Estimated by a model fitted to DFT

When Ni migration by the interstitial mechanism in ZrO2 (P42/nmc) (tetragonal, charge +2) is calculated with ML-r²SCAN, the migration barrier is 2.04 eV. We ran ML-predicted HSE06 on a nearest-neighbor Ag$_{\mathrm{Si}}$–Al$_{\mathrm{Si}}$ pair in 4H-SiC (remark: shallow levels aren't counted) and found that its (−3/−4) charge transition level above the VBM is 2.99 eV. When B on Hf's site next to B on Hf's site in HfO2 (Pca21) is calculated with surrogate HSE06 (remark: shallow levels aren't counted), the (−4/−6) charge transition level above the VBM is 5.97 eV. We ran ML-HSE06 on a nearest-neighbor Sn$_{\mathrm{Ga}}$–N$_{\mathrm{i}}$ pair in wurtzite GaN and found that its association energy (isolated defects minus complex) for Fermi energy at mid-gap is -0.53 eV.